formula & functional & remark & tensile modulus [GPa] \\
\hline
amorphous Si22B20Ta29C29 at 2.161 g/cm³ & ML-r2SCAN+rVV10 & a learned potential made the glass & 177 \\
amorphous Hf61La39 oxynitride with 52% N & ML-r2SCAN+rVV10 & a learned potential made the glass & 112 \\
amorphous silicon phosphorus oxynitride (Si0.71P0.29O0.679N0.977) & ML-r2SCAN+rVV10 & a learned potential made the glass & 168 \\
amorphous Si0.42Ta0.39La0.11Al0.08O2.1 & ML-r2SCAN+rVV10 & a learned potential made the glass & 73 \\